compound, symmetry, method, CIELAB lightness L*
orthorhombic Ca₅MgAg₂, Immm, ML-r2SCAN, 89
tetragonal Sr₆Y₂Sc₉Ga₁₄Ni₁₂, P4mm, ML-r2SCAN, 77
tetragonal CoIr₄, I4/m, ML-r2SCAN, 89
Ba5MgGa2, I4/mcm, ML-r2SCAN, 77